Predictions of a model fitted to DFT:

At the ML-DFT (r2SCAN) level, cubic Sr2BAs4SF31 (space group Pm-3m) shows a formation enthalpy of -2.58 eV/atom.
At the ML-r²SCAN+rVV10 level, Pnma Na2S5(011) on P21/c MoO2(010) (remark: this method failed a lab check) shows an ideal work of separation (W_sep) of 0.51 J/m2.
According to ML-r²SCAN with HSE06's shift, Ge0.17Sb0.16Te0.27S0.4 glass (remark: a learned potential made the glass; this method failed a lab check) has an estimated optical band gap (Tauc) of 1.18 eV.
According to ML-vdW-DF-cx, La2Y3S4 (space group C2/m) has an estimated energy band gap of 0.00 eV.
According to ML-r²SCAN+rVV10, Mg (10-11) (P63/mmc) deposited on YScO3 (001) (Pnma) (remark: this method failed a lab check) has an ideal work of separation (W_sep) of 1.30 J/m2.
According to ML-DFT (r2SCAN), ScNi2 on CdSe(10-10) has an interfacial energy γ of -0.06 J/m2.
According to ML-r²SCAN+rVV10, monoclinic RbTlBeCl4 (space group P21/m) has a formation enthalpy of -1.80 eV/atom.
According to ML-r²SCAN+rVV10, Ac3GeTe2 (space group I4/mmm) has a modulus of rigidity of 29.4 GPa.
At the ML-r²SCAN+rVV10 level, FeNi (001) (P4/mmm) deposited on ZnSnP2 (100) (I-42d) (remark: this method failed a lab check) shows an ideal work of separation (W_sep) of 2.81 J/m2.
According to ML-HSE06+D3, Zn2C8O8N12H20ICl3 (space group P1) has a formation enthalpy of -0.60 eV/atom.
According to ML-r²SCAN+rVV10, rhombohedral GaBi2Y4 (space group R-3m) has a formation enthalpy of -0.83 eV/atom.
According to ML-DFT (r2SCAN), BaGeS3 (space group C2/c) (remark: without LO-TO splitting) has a maximum zone-center phonon frequency (no LO-TO splitting) of 452 cm-1.
According to ML-r²SCAN on a learned potential's paths, copper hopping between interstitial positions in cubic Cu3Ag (space group Pm-3m) (path: the easiest) has a migration energy barrier of 0.13 eV.
At the ML-hybrid DFT (HSE06) level, tetragonal Zn2GeO3 (space group P4/nmm) shows an estimated energy band gap of 2.45 eV.
According to ML-DFT (r2SCAN), the (211) facet of orthorhombic Pd5Al2Si (space group Pbam) has a surface energy per unit area of 1.45 J/m2.
At the ML-r²SCAN with HSE06 band edges level, a TaPd3/Si (100) Schottky contact (remark: this method failed a lab check) shows an n-type barrier height of 0.57 eV.
According to ML-DFT (r2SCAN), rhombohedral Na2ZrTeO6 (space group R-3) has an estimated energy band gap of 3.69 eV.
At the ML-r²SCAN+rVV10 level, the (10-10) facet of rhombohedral In(H2PO4)3 (space group R3c) shows a surface energy per unit area of 0.53 J/m2.
According to ML-DFT (r2SCAN), cubic NbCo4Au (space group F-43m) has an ω_p of 3.22 eV.
According to ML-r²SCAN+rVV10, orthorhombic RbDy3Tl2S6 (space group I212121) (remark: without LO-TO splitting) has a maximum zone-center phonon frequency (no LO-TO splitting) of 296 cm-1.
At the ML-DFT (r2SCAN) level, La2HfO5 (space group Pnma) shows a formation enthalpy of -3.77 eV/atom.
According to ML-r²SCAN+rVV10 with HSE06 band edges, F-43m AlP(111)A on Ia-3 Lu2O3(110) has a valence band offset of AlP with respect to Lu2O3 of 2.83 eV.
At the ML-DFT (r2SCAN) level, a neutral platinum-site vacancy (V_{Pt}) in orthorhombic ScPt2 (space group Imma) (Pt-rich) shows a formation energy E_f of 1.73 eV.
At the ML-HSE06 + SOC level, the AlxGa1−xAs (x = 0.25)/InP heterojunction, coherently strained to (001)-oriented InP (remark: this method failed a lab check) shows a valence band offset of Al0.25Ga0.75As with respect to InP of 0.48 eV.
At the ML-r²SCAN+rVV10 level, Fe(110) on TiSi2(111) (C54 structure) (remark: this method failed a lab check) shows a separation work of 3.76 J/m2.
At the ML-DFT (r2SCAN) level, the (100) facet of tetragonal PdCu2Te (space group I4/mmm) shows a work function Φ of 4.62 eV.
According to ML-hybrid DFT (HSE06), tetragonal SmTi3TePSe (space group P4/mmm) (remark: 4f levels left out) has an estimated energy band gap of 0.00 eV.
At the ML-PBEsol+U level, Ba3Sr3Ag2Au2O10 (space group P21) shows a low-frequency dielectric constant of 15.5.
At the ML-r²SCAN+rVV10 with HSE06 band edges level, CaF2 (110) (Fm-3m) on top of SrAu2O4 (110) (I41/a) shows a valence band offset of CaF2 with respect to SrAu2O4 of -3.20 eV.
At the ML-r²SCAN and r²SCAN+rVV10 level, triclinic BaLi2CaCd3SnSe8 (space group P-1) shows a low-frequency dielectric constant of 12.0.
At the ML-DFT (r2SCAN) level, a dilute Ru solute in Zr (space group P63/mmc) shows a solution energy relative to the elemental solute of 0.43 eV.
According to ML-DFT (r2SCAN), a neutral Pd vacancy in PdCu6 (space group R-3m) (Pd-rich) has a formation energy E_f of 1.66 eV.